Values estimated by a neural network for possibly hypothetical materials (not simulated directly):

With ML-DFT (r2SCAN), we obtain for Sc$_4$O$_3$N$_2$ (No. 63) a hole effective mass along c of 0.9 m_e.

Calculations on Ca2CdSbP (Cmc21) with ML-r2SCAN+rVV10 yield a hole effective mass along c of 0.7 m_e.

Calculations on La2(CN2)3 (R-3c) with ML-DFT (r2SCAN) yield a hole effective mass along c of 1.9 m_e.

Calculations on Na$_3$Li$_2$Os$_5$F$_{30}$ (No. 148) with ML-DFT (r2SCAN) yield a hole effective mass along c of 26 m_e.

With ML-r2SCAN+rVV10, we obtain for Sn$_2$TeI$_2$ (No. 62) a hole effective mass along c of 0.6 m_e.

Calculations on Zr3SeCl7 (P3m1) with ML-r2SCAN+rVV10 yield a hole effective mass along c of 13 m_e.

Calculations on Sc$_6$SnSe$_{10}$ (No. 166) with ML-r2SCAN+rVV10 yield a hole effective mass along c of 1.5 m_e.

With ML-r2SCAN+rVV10, we obtain for In$_3$(ScF$_4$)F$_2$ (No. 63) a hole effective mass along c of 1.6 m_e.

Calculations on HgFeO$_2$ (No. 194) with ML-r2SCAN+U yield a hole effective mass along c of 3 m_e.

Calculations on Cu$_2$GaBS$_4$ (No. 82) with ML-DFT (r2SCAN) yield a hole effective mass along c of 1.1 m_e.

With ML-r2SCAN+rVV10, we obtain for ScNbCo$_2$Bi$_2$ (No. 31) a hole effective mass along c of 1.1 m_e.

With ML-r2SCAN+U, we obtain for NaFe$_2$NO$_6$ (No. 146) a hole effective mass along c of 9 m_e.